Estimates from a network trained on simulations for materials that may not exist (not first-principles results).

When La on Ba's site in BaMg2P2 in P-3m1 is calculated with ML-HSE06 hybrid DFT (remark: further charges may be stable), the (+/0) CTL above the VBM is 1.8 eV.
We ran ML-DD-RSH-CAM on interstitial H in Tm6UO12 in R-3 (remark: further charges may be stable; 4f levels left out) and found that its (+/0) CTL above the VBM is 3.0 eV.
When interstitial H in InAlN2 in Pmc21 is calculated with ML-HSE06 hybrid DFT (remark: further charges may be stable), the (+/0) CTL above the VBM is 2.5 eV.
We ran ML-HSE06 hybrid DFT on O(Te) in ScSiTe₃ in P3̄1m (remark: further charges may be stable) and found that its (+/0) CTL above the VBM is 0.0 eV.
When antisite beryllium on the silver sublattice in Be<sub>2</sub>Si<sub>2</sub>Ag<sub>4</sub>Te<sub>7</sub>O in P2<sub>1</sub>/m is calculated with ML-HSE06 hybrid DFT (remark: further charges may be stable), the (+/0) CTL above the VBM is 1.2 eV.
When Ni(Mg) in LaYMgO₄ in P4/nmm is calculated with ML-r2SCAN with HSE06 band edges (remark: further charges may be stable), the (+/0) CTL above the VBM is 1.6 eV.
We ran ML-HSE06 hybrid DFT on interstitial H in In2AlP3 in Cmc21 (remark: further charges may be stable) and found that its (+/0) CTL above the VBM is 1.4 eV.
When V(F) in CaPdF₆ in R3̄ is calculated with ML-HSE06 hybrid DFT (remark: further charges may be stable), the (+/0) CTL above the VBM is 1.4 eV.
When O on N's site in PtN2 in Pa-3 is calculated with ML-r2SCAN with HSE06 band edges (remark: further charges may be stable), the (+/0) CTL above the VBM is 1.6 eV.
When Cl(O) in AgAlO₂ in R3̄m is calculated with ML-r2SCAN with HSE06 band edges (remark: further charges may be stable), the (+/0) CTL above the VBM is 2.7 eV.
When V(F) in ZnPtF₆ in R3̄ is calculated with ML-r2SCAN with HSE06 band edges (remark: further charges may be stable), the (+/0) CTL above the VBM is 1.2 eV.
We ran ML-r2SCAN with HSE06 band edges on interstitial O in BiSc(GaO3)2 in R-3 (remark: further charges may be stable) and found that its (+/0) CTL above the VBM is 0.6 eV.
When Pa vacancy in Pa3Rh3Sb4 in I-43d is calculated with ML-r2SCAN with HSE06 band edges (remark: further charges may be stable), the (+/0) CTL above the VBM is 0.3 eV.
When Al(Sr) in ordered Ba₀.₂Sr₀.₈Te in I4/mmm is calculated with ML-r2SCAN+rVV10 with HSE06 band edges (remark: further charges may be stable), the (+/0) CTL above the VBM is 1.6 eV.
We ran ML-HSE06 hybrid DFT on As(Al) in ordered Ga₀.₅Al₀.₅As in P4̄m2 (remark: further charges may be stable) and found that its (+/0) CTL above the VBM is 1.0 eV.
We ran ML-DD-RSH-CAM on Mo(V) in ScVO₄ in I4₁/a (remark: further charges may be stable) and found that its (+/0) CTL above the VBM is 3.5 eV.